Approximate values from a learned model for materials that may not exist.

When the Sb interstitial (Sb_i) in Na2PbGeCl6 (R3) (at the chemical potential limit most favorable to the defect) is calculated with ML-r2SCAN+rVV10 with HSE06 band edges (remark: further charges may be stable), the defect formation enthalpy with the Fermi energy at midgap is 2.12 eV.